Surrogate-model predictions

| Crystal | Symmetry | System | Theory | Migration barrier [eV] |
|---|---|---|---|---|
| TaC | Fm-3m | Cr migration by the vacancy mechanism, rock-salt, on C's site, paired with a vacancy of C | ML-r2SCAN | 4.33 |
| 3C-SiC | - | vacancy-assisted diffusion of substitutional vanadium on Si sites, 2- charge state | estimated r2SCAN | 3.9 |
| corundum Al2O3 | - | diffusion of interstitial Pd, 1+ charge state | ML-predicted r2SCAN | 1.91 |
| diamond-cubic Ge | - | vacancy-assisted diffusion of substitutional Sb on Ge sites, 2- charge state | surrogate HSE06 | 0.92 |
| Si | Fd-3m | Zr migration by the vacancy mechanism, diamond-cubic, on Si's site, paired with a vacancy of Si, charge -1 | ML-predicted r2SCAN | 2.21 |
| HfZrO4 | Pc | Mn migration by the interstitial mechanism, ordered ferroelectric, charge +1 | estimated r2SCAN | 2.06 |
| zircon-type ZrSiO4 | - | vacancy-assisted diffusion of substitutional Cl on O sites, 3+ charge state | surrogate r2SCAN | 2.26 |
| rhombohedral YOF | - | diffusion of interstitial As, 5+ charge state | surrogate r2SCAN | 2.4 |
| wurtzite AlN | - | diffusion of interstitial C, 4+ charge state | ML-predicted r2SCAN | 1.84 |
| bcc Nb | - | vacancy-assisted diffusion of substitutional Cr on Nb sites | estimated r2SCAN | 1.05 |
| ZnS | F-43m | Ni migration by the vacancy mechanism, zinc-blende, on Zn's site, paired with a vacancy of Zn, charge -3 | estimated HSE06 | 1.24 |
| zinc-blende CdTe | - | diffusion of interstitial Mo, 3+ charge state | ML-predicted r2SCAN | 1.15 |